Estimates, from a fitted model

For each compound: ML-estimated χ [eV]; ML-estimated high-frequency dielectric constant
As$_3$N$_5$, 3.95 5.6
AuK, 2.02 7.3
InTe6As5, 4.29 36
PdCl$_{1.8}$F$_{0.2}$, 5.41 4.9
CuSb$_{0.6}$Bi$_{0.4}$S$_2$, 3.52 12
H6SnCNO3 [Pm-3m], 2.49 3.0
AgC$_3$N$_4$H$_6$F, 2.66 2.9
Zn$_{0.9}$Sn$_{1.1}$N$_2$, 4.65 6.3
Cd$_{0.99}$Cu$_{0.01}$H$_2$C$_2$SIN$_3$, 3.14 3.6
SbBr$_5$, 5.05 4.5
HgBiP$_2$, 4.03 18
Cd$_{1.7}$Al$_{0.3}$N$_2$, 4.14 7.6
MgSnAs2, 4.21 9
GeMo2Se2S3, 4.37 11
BiBr$_5$, 4.75 5.3
Sn0.9Ti0.1O2, 5.73 4.2
Y4Mo3N10, 3.27 7.0
TcRbH$_5$, 1.05 3.0
LaO$_{0.076}$S$_{1.824}$, 3.59 7.1
CH$_6$NOBr$_3$, 2.96 3.0
ErNd$_3$Se$_6$, 4.50 8
Zn$_{1.48}$Sn$_{0.52}$O$_2$, 3.47 4.7
LiSi$_2$, 3.36 14
FeK$_2$GeSe$_4$, 3.66 5.1
TmI$_{2.96}$Br$_{0.04}$, 3.19 4.3
HgMgGeSe$_4$, 4.74 7.0
Zn$_{0.5}$Sn$_{1.5}$N$_2$, 4.19 7.8
CH6NReCl3 [Pc], 3.47 3.1
Ba3Ca2Sn2S9, 3.27 5.0
Ti$_3$Sb$_2$Se$_9$, 4.85 15
GeH$_6$CNCl$_3$, 2.88 2.8